ML estimates for materials that may not exist (not simulated directly).

At the ML-r²SCAN level, the (101) surface plane of Pd3PtS4 (P42/m, #84) (from the bulk band edges) shows an ionization potential (IP) of 5.65 eV. At the ML-HSE06 with spin–orbit coupling level, the In0.375Ga0.625As0.4375Sb0.5625/InAs heterojunction on a (110) InP substrate (remark: this method failed a lab check) shows a CBM of InAs relative to In0.375Ga0.625As0.4375Sb0.5625 of -0.50 eV. According to ML-r²SCAN+rVV10, Nd3TlC (Pm-3m, #221) has a bulk modulus K of 72 GPa. At the ML-r²SCAN level, the (011) surface plane of Ti3TaSi4 (Pm, #6) shows a workfunction of 4.24 eV. According to ML-GW (G₀W₀@HSE06), SbBO4 (I-4, #82) has an estimated bandgap energy of 6.88 eV. At the ML-r²SCAN level, Nb2Ni3S8 (Pbam, #55) (temp. 300 K) shows a lattice thermal conductivity κl in the absence of isotopic disorder of 17.2 W m-1 K-1. At the ML-r²SCAN+rVV10 level, glassy (In2O3)0.639(SnO2)0.197(ZnO)0.164 (remark: a learned potential made the glass) shows a Young's modulus (Y) of 110 GPa. According to ML-r²SCAN+rVV10, Rb3Cs3MgCl8 (R-3m, #166) has an average electron effective mass of 0.47 m_e. At the ML-r²SCAN level, the (001) surface plane of sodium antimonate (Cmce, #64) shows an ionization potential (IP) of 6.49 eV. According to ML-r²SCAN with HSE06 band edges, an O-site vacancy in Y2Cd2Ag14O11 (Pnma, #62) (remark: further charges may be stable) has a (+/0) CTL above the VBM of 0.84 eV. At the ML-r²SCAN+rVV10 level, Al2Sn2O7 (C2/c, #15) shows a formation energy per atom of -2.43 eV per atom. At the ML-r²SCAN level, ScAlNi2Sb2 (P-4m2) shows a shear modulus of 69 GPa. According to ML-r²SCAN+rVV10, Sn(101)/1L-HfS2 has an unrelaxed work of separation W_sep of 0.39 J/m2. At the ML-r²SCAN+rVV10 level, bilayer VNi2Te2 (remark: this method failed a lab check) shows a work of separation of 0.381 J/m2. According to ML-r²SCAN+rVV10, the (101) surface plane of MgPtZn (Imma, #74) has a workfunction of 3.75 eV. According to ML-r²SCAN+rVV10, non-crystalline calcium tantalum germanium oxide (Ca0.48Ta0.28Ge0.24O1.66) (remark: a learned potential made the glass) has a mass density of 5.10 g/cm3.